Predictions of a model fitted to DFT:

formula  space group  functional  bulk/shear modulus ratio
V$_2$MnAl$_3$  P1  ML-r2SCAN meta-GGA  1.37
Zr$_3$Co$_4$Au  R-3m  ML-r2SCAN meta-GGA  2.17